# A fitted model's guesses for real and hypothetical materials

With ML-r2SCAN+rVV10 with HSE06 band edges, we obtain for Pt(111) on SiO2(001) (α-cristobalite structure) a Schottky barrier to the conduction band of 4.1 eV.

Calculations on a neutral missing magnesium atom in Nb3MgAu2 (P2_1/m) (Mg-rich) with ML-r2SCAN meta-GGA yield a ΔEf of 2.0 eV.